MnH24C28N16 (C2/m) by ML-r2SCAN+rVV10 → effective mass of holes 19.2 m_0
ZnLi2F4 (R-3) by ML-r2SCAN → effective mass of holes 12.4 m_0